Estimated by a model fitted to DFT

## monoclinic HfO2 (P21/c), Be on Hf's site next to Sn on Hf's site
surrogate HSE06 results
binding energy (Fermi level at the conduction band's bottom): -0.16 eV

## β-Ga2O3, zirconium substituting for gallium next to an extra, interstitial nitrogen atom
ML-HSE06 results
binding energy for Zr_Ga(+1) + N_i(+2) → Zr_Ga–N_i(+3): -0.98 eV

## diamond, Pt_C-Si_C pair
estimated HSE06 results
binding energy associated with Pt_C(+1) + Si_C(0) → Pt_C–Si_C(+1): -0.12 eV

## β-Si3N4 (P63/m), C substituting for N next to Sn on the Si site
surrogate HSE06 results
binding energy (positive if they attract) (C_N(+1) + Sn_Si(0) → C_N–Sn_Si(+1)): 0.32 eV